compound & space group & theory & result \\
\hline
Ba$_{4}$Sc$_{6}$Se$_{13}$ & Iba2 & ML-r²SCAN shifted to the HSE06 gap & birefringence at 589 nm 0.155 \\
ZrTe$_{3}$(10-1) on a GeS(100) substrate & - & ML-r²SCAN+rVV10 & interface dipole 0.02 eV \\